These calculated values have been blurred a little, so none is exact

hafnon (HfO4Si), Ti–vacancy complex (Ti_Hf–V_Hf) by approximate HSE06 hybrid DFT => binding energy (positive if they attract) (Ti_Hf(0) + v_Hf(-2) → Ti_Hf–v_Hf(-2)) 0.36 eV
4H-CSi (space group P6_3mc), B–S complex (B_Si–S_C) by approximate HSE06 hybrid DFT => binding energy (positive if they attract) (B_Si(-1) + S_C(+1) → B_Si–S_C(0)) 1.55 eV
cubic diamond (C), Al–Be complex (Al_C–Be_C) by approximate HSE06 hybrid DFT => binding energy (positive if they attract) (between neutral defects) 4.59 eV
beta-Ga2O3 (space group C2/m), Fe–Sn complex (Fe_Ga–Sn_Ga) by approximate HSE06 hybrid DFT => binding energy (positive if they attract) (between neutral defects) 1 eV
m-HfO2, Si–Ta complex (Si_Hf–Ta_Hf) by approximate HSE06 hybrid DFT (remark: some electrons of Si_Hf–Ta_Hf(-3) may be the host's own; some electrons of Si_Hf(-2) may be the host's own) => binding energy (positive if they attract) (Si_Hf(-2) + Ta_Hf(-1) → Si_Hf–Ta_Hf(-3)) 0.19 eV
Si, S–vacancy complex (S_Si–V_Si) by approximate HSE06 hybrid DFT (remark: the host may rearrange around v_Si(-2)) => binding energy (positive if they attract) (Fermi level at the conduction band's bottom) 2.59 eV
corundum (Al2O3), Ca–vacancy complex (Ca_Al–V_Al) by approximate HSE06 hybrid DFT (remark: Ca_Al–v_Al(+2) can rearrange into a lower defect; the host may rearrange around Ca_Al–v_Al(+2); Ca_Al–v_Al can rearrange into a lower defect; v_Al(+2) can rearrange into a lower defect; the host may rearrange around v_Al(+2); v_Al can rearrange into a lower defect) => binding energy (positive if they attract) (Ca_Al(0) + v_Al(+2) → Ca_Al–v_Al(+2)) 1.32 eV
monoclinic ordered Hf0.5Zr0.5O2 (space group Pc), Ga–vacancy complex (Ga_Hf–V_O), long-range-ordered alloy by approximate HSE06 hybrid DFT => binding energy (positive if they attract) (Ga_Hf(-1) + v_O(-2) → Ga_Hf–v_O(-3)) 1.21 eV
α-OSn, In–N complex (In_Sn–N_O) by approximate HSE06 hybrid DFT => binding energy (positive if they attract) (between neutral defects) 0.13 eV
monoclinic GaInO4Zn (space group P2/m), Al–N complex (Al_Ga–N_O), long-range-ordered alloy by approximate HSE06 hybrid DFT => binding energy (positive if they attract) (Al_Ga(0) + N_O(0) → Al_Ga–N_O(0)) -0.42 eV
GaN, Be–In complex (Be_Ga–In_Ga) by approximate HSE06 hybrid DFT => binding energy (positive if they attract) (between neutral defects) 0.29 eV
h-BN, C–Si complex (C_B–Si_B) by approximate HSE06 hybrid DFT => binding energy (positive if they attract) (between neutral defects) 0.91 eV
InP, C–O complex (C_P–O_P) by approximate HSE06 hybrid DFT => binding energy (positive if they attract) (between neutral defects) 1.92 eV
molybdenite (MoS2) (space group P6_3/mmc), F–N complex (F_S–N_S) by approximate HSE06 hybrid DFT => binding energy (positive if they attract) (between neutral defects) 1.41 eV
monoclinic O2Zr (space group P2_1/c), C–Y complex (C_O–Y_Zr) by approximate HSE06 hybrid DFT => binding energy (positive if they attract) (Fermi level at the conduction band's bottom) -0.71 eV
alpha-quartz O2Si, B–vacancy complex (B_Si–V_O) by approximate HSE06 hybrid DFT => binding energy (positive if they attract) (B_Si(-1) + v_O(+2) → B_Si–v_O(+1)) 5.05 eV